Estimated by a model fitted to DFT

We ran ML-estimated r2SCAN+rVV10 on the interface between CuAu(101) and Li2SiO3(100) (remark: this method failed a lab check: a work of adhesion's change between two substrates) and found that its work of separation (WoS) is 0.49 J m⁻².
We ran ML-estimated r2SCAN+rVV10 on Mg3Sb2(0001) with an Ac2O3(0001) overlayer and found that its work of interfacial separation is 1.11 J m⁻².
When Cmcm ScSi(010) on I4/mcm W2B(211) is calculated with ML-estimated r2SCAN+rVV10, the work of interfacial separation is 3.34 J m⁻².
We ran ML-estimated r2SCAN+rVV10 on NiSi2(111) with a Ti(0001) overlayer and found that its work of interfacial separation is 4 J m⁻².
When MoP(10-10) with a ThTe(110) overlayer is calculated with ML-estimated r2SCAN+rVV10, the work of interfacial separation is 2.76 J m⁻².
When Al(100) with a NiAl(110) overlayer is calculated with ML-estimated r2SCAN+rVV10, the work of interfacial separation is 2.86 J m⁻².
We ran ML-estimated r2SCAN+rVV10 on the interface between Cu(001) and RuSi(110) (remark: this method has passed no lab check, and failed one on pairs that react) and found that its work of separation (WoS) is 3.18 J m⁻².
When P63/mmc WSe2(0001) on P4mm PbTiO3(100) is calculated with ML-estimated r2SCAN+rVV10, the work of interfacial separation is 0.45 J m⁻².
When Ho(10-11) with a TmMg(110) overlayer is calculated with ML-estimated r2SCAN+rVV10, the work of interfacial separation is 2.1 J m⁻².
We ran ML-estimated r2SCAN+rVV10 on GaAs(100) with a LaRh(111) overlayer (remark: this method failed a lab check: work of separation) and found that its work of interfacial separation is 2.15 J m⁻².
We ran ML-estimated r2SCAN+rVV10 on HfO2(011) [Pbca] with a ZnO(11-20) overlayer and found that its work of interfacial separation is 1.58 J m⁻².
We ran ML-estimated r2SCAN+rVV10 on Fm-3m TbAs(100) on R-3m MoB2(10-11) and found that its work of interfacial separation is 2.38 J m⁻².
We ran ML-estimated r2SCAN+rVV10 on TiO2(110) [P4_2/mnm] with a Sr2PdO3(001) overlayer and found that its work of interfacial separation is 0.72 J m⁻².
When Pm-3m Ni3Si(100) on I41/amd Mo2N(001) is calculated with ML-estimated r2SCAN+rVV10, the work of interfacial separation is 3.95 J m⁻².
We ran ML-estimated r2SCAN+rVV10 on TiSi2(001) [Cmcm] with a LaPb3(100) overlayer and found that its work of interfacial separation is 1.71 J m⁻².
When Pnma Pd3B(110) on P4/mmm CoPt(001) is calculated with ML-estimated r2SCAN+rVV10, the work of interfacial separation is 3.94 J m⁻².